# Output of a DFT surrogate for known or invented materials

compound; space group; system; functional; remark; result
In0.5Al0.375Ga0.125As/InAs on InP(001); -; -; ML-HSE06 with spin–orbit coupling; this method failed a lab check; ΔE_c (InAs relative to In0.5Al0.375Ga0.125As) -0.5 eV
InPaRu2; Fm-3m; Pa hopping between interstitial positions, path: the easiest; ML-r²SCAN on a learned potential's paths; -; activation barrier for hopping 0.9 eV